Surrogate-model predictions

According to ML-predicted r²SCAN+rVV10, hexagonal Tm(10$\bar{1}$0) on a hexagonal NiAs(10$\bar{1}$1) substrate has a work of separation of 3.72 J/m².